| Formula | Space group | Functional | Bare conduction-electron plasma energy E<sub>p</sub> [eV] |
|---|---|---|---|
| Co<sub>5</sub>Mo<sub>4</sub>Nb | #123 | ML-DFT (r2SCAN) | 5.31 |